Estimates for ideal, clean interfaces

hexagonal YB2(10-11) on top of tetragonal AgYTe2(001) by ML-predicted r2SCAN+rVV10 (remark: this method failed a lab check: work of separation) → W_sep 1.44 J/m^2